ML estimates for materials that may not exist (not simulated directly)

Task: estimate the ML-HSE result for Li on Sr's site in Sr2Sn (Pnma) (remark: further charges may be stable).
Answer: (0/−1) defect level below the bottom of the conduction band 0.56 eV

Task: estimate the ML-r²SCAN with HSE06 band edges result for Ni on Be's site in BeZnSi2As4 (I-4) (remark: further charges may be stable).
Answer: (0/−1) defect level below the bottom of the conduction band 0.84 eV

Q: What does ML-HSE give for a C interstitial (C_i) in Sc2CCl2 (P-3m1) (remark: further charges may be stable)?
A: The (0/−1) defect level below the bottom of the conduction band is 0.33 eV.

Q: What does ML-r²SCAN+rVV10 with HSE06 band edges give for a vacancy on the O sublattice (VO) in AsO (R3m) (remark: further charges may be stable)?
A: The (0/−1) defect level below the bottom of the conduction band is 0.87 eV.

Q: What does ML-HSE give for a vacancy on the Si sublattice (VSi) in Lu2Si2O7 (Fd-3m) (remark: further charges may be stable)?
A: The (0/−1) defect level below the bottom of the conduction band is 4.79 eV.

Q: What does ML-r²SCAN with HSE06 band edges give for Zr on Sc's site in ScPS4 (I41/acd) (remark: further charges may be stable)?
A: The (0/−1) defect level below the bottom of the conduction band is 0.32 eV.

Q: What does ML-HSE give for a substitutional Br impurity at the O site (BrO) in cuspidine (Ca4Si2O7F2) (remark: further charges may be stable)?
A: The (0/−1) defect level below the bottom of the conduction band is 1.27 eV.

Task: estimate the ML-HSE result for a substitutional Ag impurity at the Cd site (AgCd) in CdS (Fm-3m) (remark: further charges may be stable).
Answer: (0/−1) defect level below the bottom of the conduction band 0.78 eV

Q: What does ML-r²SCAN with HSE06 band edges give for a substitutional Nb impurity at the Ti site (NbTi) in Sr12Hf3TiSi8O36 (P21/c) (remark: further charges may be stable)?
A: The (0/−1) defect level below the bottom of the conduction band is 0.27 eV.

Task: estimate the ML-HSE result for Cl on O's site in CaAlSiO4F (C2/c) (remark: further charges may be stable).
Answer: (0/−1) defect level below the bottom of the conduction band 1.43 eV

Q: What does ML-DD-RSH-CAM give for a substitutional Cd impurity at the B site (CdB) in YBO2Se (Cmc21) (remark: further charges may be stable)?
A: The (0/−1) defect level below the bottom of the conduction band is 3.11 eV.

Q: What does ML-r²SCAN with HSE06 band edges give for a substitutional N impurity at the O site (NO) in BiAsO4 (P21/c) (remark: further charges may be stable)?
A: The (0/−1) defect level below the bottom of the conduction band is 3.22 eV.